Surrogate-model predictions

{"formula": "alpha-Al2O3", "sg": "R-3c", "case": "C on Al's site next to Ga on O's site", "xc": "surrogate HSE06", "binding energy (positive if they attract) (C_Al(+1) + Ga_O(+5) → C_Al–Ga_O(+6)) [eV]": 1.03}